Machine-learning estimates, not calculations

Q: What does surrogate r2SCAN+rVV10 give for InF3 (10-14) [R-3c] with a Ni (100) [Fm-3m] overlayer (remark: this method failed a lab check: work of separation)?
A: The work of separation (WoS) is 1.68 J/m².

Task: estimate the surrogate r2SCAN+rVV10 result for Fm-3m Ni(111) on Pnma LaBO3(100) (remark: this method failed a lab check: work of separation).
Answer: work of separation (WoS) 1.33 J/m²